ML-r2SCAN with HSE06 band edges predicts that a substitutional Mg impurity at the Cu site (MgCu) in Ca2Ho6CuO12 (P-31m) (remark: further charges may be stable; 4f levels left out) has a donor ionization energy (1+/0) of 1.33 eV.